Estimates for ideal, clean interfaces

* B2 ErMg(100) deposited on fcc Pt(110): estimated r2SCAN+rVV10 work of interfacial separation 5.49 J/m²
* rhombohedral Ca2AsI(0001) deposited on X1-La2SiO5(100): estimated r2SCAN+rVV10 work of interfacial separation 0.25 J/m²
* rhombohedral MoB2(10-14) deposited on D03 LaMg3(100): estimated r2SCAN+rVV10 work of interfacial separation 2.55 J/m²
* L10 NbIr(110) deposited on α-Pt2Si(112): estimated r2SCAN+rVV10 work of interfacial separation 4.1 J/m²
* AlB2-type ThNi2(10-11) deposited on monoclinic CuAl(10-1): estimated r2SCAN+rVV10 work of interfacial separation 3.14 J/m²
* P63/mmc Ta2AlC(0001) on Fm-3m ZrO2(111): estimated r2SCAN+rVV10 (remark: this method failed a lab check: work of separation) work of interfacial separation 2.18 J/m²
* fcc Au(111) deposited on orthorhombic NiGe(101): estimated r2SCAN+rVV10 work of interfacial separation 2.33 J/m²
* AuCu3-type TmIn3(110) deposited on cubic CdTe(100): estimated r2SCAN+rVV10 (remark: this method failed a lab check: work of separation) work of interfacial separation 1.11 J/m²
* hexagonal Re(0001) deposited on tetragonal Ba2CaWO6(101): estimated r2SCAN+rVV10 (remark: this method failed a lab check: work of separation) work of interfacial separation 0.67 J/m²
* orthorhombic ScGe(001) deposited on tetragonal TaO2(110): estimated r2SCAN+rVV10 work of interfacial separation 1.68 J/m²
* P-3m1 MgCl2(0001) on F-43m LuNiSb(100): estimated r2SCAN+rVV10 work of interfacial separation 0.41 J/m²
* tetragonal TiSb2(101) deposited on tetragonal PdS(110): estimated r2SCAN+rVV10 (remark: this method failed a lab check: work of separation) work of interfacial separation 1.55 J/m²